Within ML-r2SCAN with HSE06 band edges, a Ti2Ga contact on 6H-SiC(000-1) (remark: this method failed a lab check) is found to have an n-type Schottky barrier height of 0.66 eV.